Estimates for ideal, clean interfaces

Compound & Method & Remark & Result \\
\hline
Fd-3m LaPt2(111) on Pm-3m ScRh3(100) & estimated r2SCAN+rVV10 & - & ideal work of separation (W$_{sep}$) 4.1 J/m² \\
film of Pt (111) on Pd$_{2}$Si (10$\bar{1}$1) & estimated r2SCAN+rVV10 & this method has passed no lab check, and failed one on pairs that react & separation work 3.4 J/m² \\